ML-r²SCAN + spin-orbit coupling gives trigonal Cl<sub>2</sub>F<sub>19</sub>Mg<sub>3</sub>P<sub>3</sub>Sr<sub>12</sub> (#164) a valence spin splitting coefficient α of 0.0000 eV Å.